Surrogate-model predictions

compound & method & remark & result \\
\hline
P6/mmm MgB2(10-11) on P-3m1 CaCd2Sb2(01-11) & ML-predicted r2SCAN+rVV10 & this method failed a lab check: work of separation & work of separation (WoS) 1.16 J m-2 \\
Sr$_2$GeSe$_4$(010) with a LaGa$_2$(0001) overlayer & ML-predicted r2SCAN+rVV10 & this method failed a lab check: work of separation & work of separation (WoS) 2.2 J m-2 \\
AgI(111)B with a FePt(101) overlayer & ML-predicted r2SCAN+rVV10 & this method failed a lab check: work of separation & work of separation (WoS) 1.2 J m-2 \\
Ce(111) in contact with ReB$_2$(11−20) (rhenium diboride structure) & ML-predicted r2SCAN+rVV10 & this method has passed no lab check, and failed one on pairs that react & interfacial cleavage energy 4.23 J m-2 \\
InGaSb$_2$(112) [zincblende (110)] with a Cu(111) overlayer & ML-predicted r2SCAN+rVV10 & this method failed a lab check: work of separation & work of separation (WoS) 1.59 J m-2 \\
Pbcn BiVO4(010) on P2/c InTaO4(010) & ML-predicted r2SCAN+rVV10 & - & work of separation (WoS) 1.41 J m-2 \\
Sn(100) in contact with Al-terminated Ti$_2$AlC(0001) (211 MAX structure) & ML-predicted r2SCAN+rVV10 & this method has passed no lab check, and failed one on pairs that react & interfacial cleavage energy 1.51 J m-2 \\
TbPO$_4$(110) with a NdGa$_2$(10-11) overlayer & ML-predicted r2SCAN+rVV10 & this method failed a lab check: work of separation & work of separation (WoS) 1.02 J m-2 \\